* CsRbI2F4 (R-3m, No. 166): ML-r²SCAN electron effective mass for density of states calculations 1.25 m₀
* Y2MnPtO6 (R3, No. 146): ML-r²SCAN electron effective mass for density of states calculations 6.7 m₀